Estimates for ideal, clean interfaces

Formula, Theory, Remark, Work of separation (WoS) [J/m2]
Pm-3m PrMg(100) on Fm-3m YB12(110), ML-estimated r2SCAN+rVV10, -, 3.53
ZrSi2 (010) covered by ZrW2 (100), ML-estimated r2SCAN+rVV10, -, 5.34
hexagonal CdS (10-10) covered by Zr2Si (101), ML-estimated r2SCAN+rVV10, this method failed a lab check: work of separation, 1.77
SiSe2 (010) covered by orthorhombic BaTiO3 (010), ML-estimated r2SCAN+rVV10, -, 0.3